Surrogate-model predictions

- I4/mmm RbAgO(110) on Fm-3m BaF2(111): ML-estimated r2SCAN+rVV10 ideal work of separation 0.38 J m-2